# Learned estimates of DFT results

formula  symmetry  case  theory  remark  result
LaMg2ZnP3 (lanthanum magnesium zinc phosphide)  P6_3/mmc, hexagonal  lanthanum vacancy (V_La), in the growth that favours it most  ML-r2SCAN+rVV10 with HSE06 band edges  further charges may be stable  formation energy (EF = Eg/2) 3.2 eV
MgSiN2 (magnesium silicon nitride)  Pna2_1, orthorhombic  nitrogen antisite on the silicon site (N_Si), in the growth that favours it most  ML-r2SCAN with HSE06 band edges  further charges may be stable  formation energy (EF = Eg/2) 8.5 eV
Rb3Tm2InS6 (rubidium thulium indium sulfide)  R-3m, rhombohedral  indium vacancy (V_In), in the growth that favours it most  ML-r2SCAN+rVV10 with HSE06 band edges  further charges may be stable  formation energy (EF = Eg/2) 2.4 eV
S2C  Fm-3m  P on S's site, in the growth that favours it most  ML-r2SCAN with HSE06 band edges  further charges may be stable  formation energy (EF = Eg/2) 2.1 eV
Au2(SeO3)2(SeO4)  Cmc21  P on Se's site  an ML model of the study of a defect (r2SCAN+rVV10, against HSE06's band edges, with one trapped carrier's self-interaction removed)  further charges may be stable  defect formation enthalpy at mid-gap EF under the growth conditions most favourable to the defect 1.5 eV
InSb (indium(III) antimonide)  P6_3mc, hexagonal  fluorine at an interstitial site (F_i)  an ML model of the study of a defect (r2SCAN+rVV10, against HSE06's band edges)  further charges may be stable  defect formation enthalpy at mid-gap EF under the growth conditions most favourable to the defect 0.8 eV
Zn3Te2Se  Cc, monoclinic  nickel atom occupying a zinc lattice site (Ni_Zn), in the growth that favours it most  ML-r2SCAN+rVV10 with HSE06 band edges  further charges may be stable  formation energy (EF = Eg/2) 0.6 eV
Al2BiP (aluminum bismuth phosphide)  I-42d, tetragonal  hydrogen at an interstitial site (H_i)  an ML model of the study of a defect (r2SCAN+rVV10, against HSE06's band edges)  further charges may be stable  defect formation enthalpy at mid-gap EF under the growth conditions most favourable to the defect 1.5 eV
CsYGeSe3  P21/m  Se vacancy, in the growth that favours it most  ML-r2SCAN+rVV10 with HSE06 band edges  further charges may be stable  formation energy (EF = Eg/2) 1.7 eV
AlAs  P63mc  As on Al's site, in the growth that favours it most  ML-r2SCAN with HSE06 band edges  further charges may be stable  formation energy (EF = Eg/2) 1.5 eV
AgZn2InTe4 (silver zinc indium telluride)  I-42m, tetragonal  magnesium atom occupying a silver lattice site (Mg_Ag), in the growth that favours it most  ML-r2SCAN+rVV10 with HSE06 band edges  further charges may be stable  formation energy (EF = Eg/2) 0.4 eV
MnSnS3  C2/m  S on Sn's site, in the growth that favours it most  ML-r2SCAN+rVV10 with HSE06 band edges  further charges may be stable  formation energy (EF = Eg/2) 1.7 eV
Y3TiIn5S14 (yttrium titanium indium sulfide)  R-3m, rhombohedral  titanium vacancy (V_Ti), in the growth that favours it most  ML-r2SCAN+rVV10 with HSE06 band edges  further charges may be stable  formation energy (EF = Eg/2) 2.5 eV
ZnP2Cl  P2_1/c, monoclinic  silicon atom occupying a phosphorus lattice site (Si_P)  an ML model of the study of a defect (r2SCAN+rVV10, against HSE06's band edges)  further charges may be stable  defect formation enthalpy at mid-gap EF under the growth conditions most favourable to the defect 1.3 eV
GaN (gallium(III) nitride)  F-43m, cubic  silicon atom occupying a gallium lattice site (Si_Ga)  an ML model of the study of a defect (r2SCAN, against HSE06's band edges)  further charges may be stable  defect formation enthalpy at mid-gap EF under the growth conditions most favourable to the defect -0.6 eV
BaZn2P2  P-3m1  interstitial H  an ML model of the study of a defect (r2SCAN, against HSE06's band edges)  further charges may be stable  defect formation enthalpy at mid-gap EF under the growth conditions most favourable to the defect 1.4 eV
CuAlS2  I-42d  Mg on Al's site  an ML model of the study of a defect (r2SCAN+rVV10, against HSE06's band edges)  further charges may be stable  defect formation enthalpy at mid-gap EF under the growth conditions most favourable to the defect -0.2 eV
Mg2GeS4  Pnma  Al on Ge's site  an ML model of the study of a defect (r2SCAN, against HSE06's band edges)  further charges may be stable  defect formation enthalpy at mid-gap EF under the growth conditions most favourable to the defect 0.1 eV
Y5C3N  P63/mmc  N on Y's site, in the growth that favours it most  ML-r2SCAN with HSE06 band edges  further charges may be stable  formation energy (EF = Eg/2) 4.8 eV
HfGe2N4  R-3m, rhombohedral  aluminum atom occupying a hafnium lattice site (Al_Hf), in the growth that favours it most  ML-r2SCAN with HSE06 band edges  further charges may be stable  formation energy (EF = Eg/2) 1.3 eV
Gd3ScO6 (gadolinium scandium oxide)  Ia-3, cubic  gallium atom occupying a gadolinium lattice site (Ga_Gd), in the growth that favours it most  ML-r2SCAN with HSE06 band edges  further charges may be stable  formation energy (EF = Eg/2) 1.5 eV
GaSb  F-43m  interstitial H, in the growth that favours it most  ML-r2SCAN+rVV10 with HSE06 band edges  further charges may be stable  formation energy (EF = Eg/2) 2.0 eV
Ca3SbN  P63/mmc  Ba on Ca's site, in the growth that favours it most  ML-r2SCAN+rVV10 with HSE06 band edges  further charges may be stable  formation energy (EF = Eg/2) 0.6 eV
Ba3Ca3B4N8  P21/m  B on N's site, in the growth that favours it most  ML-r2SCAN with HSE06 band edges  further charges may be stable  formation energy (EF = Eg/2) 3.2 eV